Estimated by a model fitted to DFT

Within estimated r2SCAN, Hf migration by the vacancy mechanism in Nb (Im-3m) (bcc, on Nb's site, paired with a vacancy of Nb) is found to have a migration barrier of 1.08 eV.

Vacancy-mediated Sc_N (V_N partner) in rock-salt TiN was studied in ML-predicted r2SCAN, where its diffusion barrier equals 3.79 eV.